Estimates, from a fitted model

# ML-estimated bandgap [electron volts]
K2Sn(AsSe3)2 | 1.50
Rb4As3Pb3S12 | 2.01
Ba3Sb2O8 | 4.03
Li2CdCl4 | 5.64
AlP0.75Sb0.25 | 1.86
LiSb0.08Ta0.92O3 | 4.37
KCuSn0.7Ge0.3Se3 | 1.29
HgAs2 | 0.53